Task: estimate the ML-r2SCAN meta-GGA result for ZnAu11Ba (C2/m).
Answer: interband ε2 (3 eV) 8.2

Q: What does ML-r2SCAN meta-GGA give for ZnAu2Mn4 (R-3m)?
A: The interband ε2 (3 eV) is 12.5.

Q: What does ML-r2SCAN meta-GGA give for Be3Mn3Mg8Y (Cc)?
A: The interband ε2 (3 eV) is 10.7.

Task: estimate the ML-r2SCAN meta-GGA result for W5PtCr3Mn (P2_1).
Answer: interband ε2 (3 eV) 23.4